# Predictions of a model fitted to DFT for materials that may not exist (not simulated directly)

ML-r²SCAN run on ordered Mg0.25Cd0.25Zn0.5S in Pc finished: r2SCAN-calculated ε_inf = 4.9
ML-HSE06 run on BaF2 in Pnma finished: ε_inf = 2.4
ML-HSE06 run on HgSbF5 in Cc finished: ε_inf = 2.8
ML-r2SCAN and r2SCAN+rVV10 run on cadmium(II) chloride in R-3m finished: ε_inf = 3.2
ML-r2SCAN and r2SCAN+rVV10 run on RbKSnSe3 in P-1 finished: ε_inf = 4.2
ML-r2SCAN and r2SCAN+rVV10 run on KNaZrS3 in C2/c finished: ε_inf = 4.4
ML-r²SCAN run on Ag2BeSe2 in Ibam finished: r2SCAN-calculated ε_inf = 9
ML-r²SCAN run on Ca3LaGaSb4 in P21/c finished: ε_inf = 12
ML-r²SCAN run on Ra3Sc2UO9 in P-3m1 finished: ε_inf = 4.5
ML-HSE06 run on C7H3NO4Zn in Pna21 finished: ε_inf = 2.8
ML-HSE06 run on Sr4As2Te in Fd-3m finished: ε_inf = 4.9
ML-HSE06 run on ErCuO2 in Pnma finished: ε_inf = 4.4
ML-HSE06 run on Tb6ZrCuGe2Se14 in P21/c finished: ε_inf = 9
ML-r²SCAN run on TlIn(MnO3)2 in Pbca finished: r2SCAN-calculated ε_inf = 6.6
ML-r2SCAN+U and HSE06 run on Tl2Co(H2P2O7)2·2H2O in P-1 finished: ε_inf = 2.6
ML-r²SCAN run on half-Heusler NbCoSn finished: ε_inf = 22
ML-HSE06 run on CsFe2S3 in Cmcm finished: ε_inf = 5.1
ML-r²SCAN run on NaCaAs in Pnma finished: r2SCAN-calculated ε_inf = 6.7
ML-r²SCAN run on Sm2Gd4O9 in R32 finished: ε_inf = 4.0
ML-r²SCAN run on Y4O3(AlO3)2 in P21/c finished: r2SCAN-calculated ε_inf = 3.4
ML-r2SCANh run on Ca4MnIn3O10 in Ima2 finished: ε_inf = 3.9
ML-HSE06 run on Ba6H12C15O8 in Imma finished: ε_inf = 3.2
ML-r²SCAN run on C10H16O in P21 finished: r2SCAN-calculated ε_inf = 2.5
ML-HSE06 run on BaNiInSbO6 in F-43m finished: ε_inf = 4.1
ML-HSE06 run on Ca2LaScCo6O14 in Cmm2 finished: ε_inf = 5.5
ML-r2SCAN and r2SCAN+rVV10 run on aluminium antimonide in P63mc finished: ε_inf = 10
ML-HSE06 run on Na3Li2VS5 in P3m1 finished: ε_inf = 4.3
ML-HSE06 run on Ca2RhGeO6 in C2 finished: ε_inf = 5.3
ML-r2SCAN+U and HSE06 run on Zn2CdF6 in Pc finished: ε_inf = 2.4
ML-HSE06 run on orthorhombic barium dihydride finished: ε_inf = 3.9
ML-r2SCANh run on Zr2PoO6 in C2 finished: ε_inf = 5.1
ML-HSE06 run on LiGeGaO3 in P63 finished: ε_inf = 3.4